* NbVO$_4$F$_2$ in P3$_1$, trigonal: ML-HSE06 hybrid DFT estimated bandgap 3.65 eV
* Sc$_4$Ta$_6$NiTe$_4$S$_{10}$ in F-43m, cubic: ML-HSE06 hybrid DFT estimated bandgap 0.66 eV
* Ba$_3$Mg$_4$Ca$_2$N$_6$ in C2/m, monoclinic: ML-HSE06 hybrid DFT estimated bandgap 2.10 eV
* Be$_2$TeSe in P-4m2, tetragonal: ML-HSE06 hybrid DFT estimated bandgap 2.59 eV
* Na2AsTe3 in P21/c: ML-HSE06 hybrid DFT estimated bandgap 1.25 eV
* CuBa₁₀B₅N₁₂ in Pnnm: ML-HSE06 hybrid DFT estimated bandgap 2.25 eV
* CaRhIrGe$_2$ in I-4m2, tetragonal: ML-HSE06 hybrid DFT estimated bandgap 0.00 eV
* SrPd$_2$S$_3$ in P4$_1$2$_1$2, tetragonal: ML-GW (G0W0 from r2SCAN) estimated bandgap 1.72 eV